Estimates for ideal, clean interfaces

Calculations on cubic Cs2PtCl6(111)/orthorhombic Rb2PtS2(011) with ML-predicted r2SCAN+rVV10 yield a work of separation per unit area of 0.5 J m-2.
Calculations on cubic Fe4N(100)/cubic YMg(100) with ML-predicted r2SCAN+rVV10 yield a work of separation per unit area of 2.8 J m-2.
Calculations on hexagonal MoN(10-11)/MAX-phase V2GaC(0001) with ML-predicted r2SCAN+rVV10 yield a work of separation per unit area of 4.8 J m-2.
Calculations on β-Co(100)/pyrite CuS2(100) with ML-predicted r2SCAN+rVV10 yield a work of separation per unit area of 3 J m-2.